# A fitted model's guesses for known or invented materials (not first-principles results)

[ML-r2SCAN] VPt2 contact on InAlP2 (110): γ_int = 0.52 J/m²
[ML-HSE06 + spin-orbit coupling] GaN/MgCdO (6.25% Mg) heterostructure grown on Al0.4375Ga0.5625N(10−10) (remark: this method failed a lab check): valence-band edge of GaN above that of Mg0.0625Cd0.9375O = -0.34 eV